# Surrogate-model predictions for real and hypothetical materials (not first-principles results)

Calculations on a neutral V(In) center in RhPd5In6 (Cmmm, no. 65) (In-rich conditions) with ML-r2SCAN meta-GGA yield a formation enthalpy of 0.88 eV. With ML-r2SCAN meta-GGA, we obtain for a (103)-oriented surface of Ir4Sc3Al (P4/mmm, no. 123) a surface energy σ of 2.28 J/m^2. Calculations on Be2TiO4 (C2/c, no. 15) with ML-GW (G₀W₀@r²SCAN) yield an estimated band gap of 5.02 eV. With ML-r2SCAN meta-GGA, we obtain for ScBi in contact with ZrO2 (remark: a learned potential made the glass) an unrelaxed Wad of 2.03 J/m^2. Calculations on BaAg3Te3 (Immm, no. 71) with ML-HSE06 hybrid DFT yield an estimated band gap of 0.00 eV. With an ML model of the study of a defect (r²SCAN, against HSE06's band edges), we obtain for a Si(P) center in Cu2P7 (C2/m, no. 12) (remark: further charges may be stable) a defect formation enthalpy at mid-gap EF under the growth conditions most favourable to the defect of 0.61 eV. Calculations on La2PtO5 (P-1) with ML-r²SCAN+U yield a modulus of rigidity (G) of 44.6 GPa. With ML-r2SCAN meta-GGA, we obtain for Sc4Al2IrRhS12 (Cmce, no. 64) (remark: without LO-TO splitting) a highest Γ-point phonon frequency of 464 cm⁻¹. Calculations on amorphous hafnium lutetium oxynitride (Lu/(Hf+Lu) = 0.41, N/(N+O) = 0.5) with ML-r²SCAN+rVV10 (remark: a learned potential made the glass) yield an energy of formation of -2.71 eV per atom. With ML-r2SCAN meta-GGA, we obtain for Al3La in contact with SiO2 (remark: a learned potential made the glass; this method failed a lab check) an EWF of 3.31 eV. With ML-r²SCAN+rVV10, we obtain for RbTlTe2 (Pbam, no. 55) a modulus of rigidity (G) of 9.5 GPa. With ML-r2SCAN meta-GGA, we obtain for Ca4IrBi (C2/c, no. 15) a free-carrier plasma frequency of 1.91 eV. With ML-r2SCAN meta-GGA, we obtain for Ta6Br (R-3, no. 148) a bulk modulus K of 130 GPa. With ML-r2SCAN meta-GGA, we obtain for CsBaSiSb3 (Immm, no. 71) a bulk modulus K of 18.2 GPa. Calculations on Ca2GaTaO6 (C2/m, no. 12) with ML-evGW0 yield an estimated band gap of 6.74 eV. Calculations on C on O's site in ScAs7Pb6O24 (C2/m) (in the growth that favours it most) with ML-r²SCAN with HSE06 band edges (remark: further charges may be stable) yield a formation energy with the Fermi level at midgap of 5.20 eV. Calculations on bilayer TaNi2Te2 with ML-r²SCAN+rVV10 (remark: this method failed a lab check) yield an interlayer separation energy of 0.371 J/m^2. With ML-r²SCAN+rVV10, we obtain for a Pt(001) coating on Y2Si2O7(110) (remark: this method failed a lab check) a work of separation (WoS) of 1.20 J/m^2. With ML-r²SCAN+rVV10 with HSE06 band edges, we obtain for R-3m PdCoO2(01-12) on I-42d AgInTe2(001) (remark: this method failed a lab check) a φBn of 0.44 eV. With ML-r2SCAN meta-GGA, we obtain for Rh and Pd on each other's sites in Rh3Pd2 (R-3m) (charge: 0) a formation energy of a close antisite pair of 0.03 eV. Calculations on the NaHF2(11-20) [R-3m]/LaOF(101) [P4/nmm] heterojunction with ML-r²SCAN+rVV10 with HSE06 band edges yield a valence-band edge of NaHF2 above that of LaOF of -3.69 eV. With ML-r2SCAN meta-GGA, we obtain for Ag2Sn2Ge3P6 (I-42m, no. 121) a bulk modulus K of 65 GPa. Calculations on PdAl in contact with Al2O3 with ML-r2SCAN meta-GGA (remark: a learned potential made the glass; this method failed a lab check) yield an EWF of 4.17 eV. With an ML model of the study of a defect (r²SCAN, against HSE06's band edges), we obtain for a N(S) center in Cd2Ga2S5 (C2, no. 5) (remark: further charges may be stable) a defect formation enthalpy at mid-gap EF under the growth conditions most favourable to the defect of 2.34 eV. Calculations on a (110)-oriented surface of FeSn7 (Fm-3m, no. 225) with ML-r2SCAN meta-GGA yield a work function of 4.19 eV. With ML-r2SCAN meta-GGA, we obtain for PrNiAs2 (P21/m) (remark: 4f levels left out) an estimated band gap of 0.00 eV. Calculations on amorphous Ti40Zr23Al37 with ML-r2SCAN meta-GGA (remark: a learned potential made the glass) yield an energy of formation of -0.18 eV per atom. With ML-r²SCAN+rVV10, we obtain for LuTl4Se2I15 (P-1, no. 2) a heat of formation of -0.54 eV per atom. Calculations on a Pb(111) coating on Al2SiO5(001) with ML-r²SCAN+rVV10 (remark: this method failed a lab check) yield a work of separation (WoS) of 0.50 J/m^2. With ML-r²SCAN+rVV10, we obtain for Ac2(La2O4)3·6H2O (P-1, no. 2) a bulk modulus K of 75 GPa. Calculations on NiIr2O4 (P1, no. 1) with ML-r²SCAN+U yield an effective mass of electrons of 3.5 m_e. With ML-r²SCAN+rVV10, we obtain for YMg(110) [Pm-3m]/GeO2(10-11) [P3121] (remark: this method failed a lab check) a work of interfacial separation of 3.51 J/m^2.